Predictions of a model fitted to DFT for materials that may not exist (not first-principles results).

a-(Al2O3)0.299(GeO2)0.39(SiO2)0.312 | ML-r²SCAN with HSE06's shift (remark: a learned potential made the glass; this method failed a lab check) | estimated Tauc gap: 4.98 eV